tetragonal Ba6Hf3P4S6 in P4mm by ML-DFT (r2SCAN) -> elastic constant (C66) 39.9 GPa
tetragonal Y4CoZn3 in P4/mmm by ML-DFT (r2SCAN) -> elastic constant (C66) 47.5 GPa
tetragonal Cs2AlF5 in P4/mmm by ML-DFT (r2SCAN) -> elastic constant (C66) 8.6 GPa
tetragonal MnGaScSe4 in I-4 by ML-r2SCAN+rVV10 -> elastic constant (C66) 15.3 GPa